Compound  Symmetry  Theory  Daylight transmittance of a 10 nm film [%]
BaNiRhP2  I-4m2, no. 119  ML-DFT-r2SCAN  53.6